These calculated values have been blurred a little, so none is exact

Calculations on a complex of Ti at the Si position and Cl at the C position (TiSi–ClC) in 4H-SiC (P6$_3$mc) with approximate hybrid DFT (HSE06) yield a binding energy (positive if they attract) (Cl_C(+1) + Ti_Si(0) → Cl_C–Ti_Si(+1)) of 1.5 eV. With approximate hybrid DFT (HSE06), we obtain for a complex of N at the O position and In at the Hf position (NO–InHf) in monoclinic HfO$_2$ (P2$_1$/c) a transition level below conduction band (+3/+1) of 4.06 eV. Calculations on F on O's site next to Zr on Sc's site in cubic Sc2O3 (Ia-3) with approximate hybrid DFT (HSE06) yield a binding energy (positive if they attract) (Fermi level at the host's own trapped hole's level) of -0.14 eV. Calculations on a complex of S at the N position and B at the Ga position (SN–BGa) in gallium nitride GaN with approximate hybrid DFT (HSE06) yield a binding energy (positive if they attract) (B_Ga(0) + S_N(+1) → B_Ga–S_N(+1)) of 0.79 eV.